Surrogate-model predictions

Task: estimate the ML-predicted HSE06 result for a complex of As on the Hf sublattice and substitutional S on the O site at nearest-neighbour separation in monoclinic HfO2.
Answer: binding energy (positive if they attract) (As_Hf(+1) + S_O(+6) → As_Hf–S_O(+7)) -0.25 eV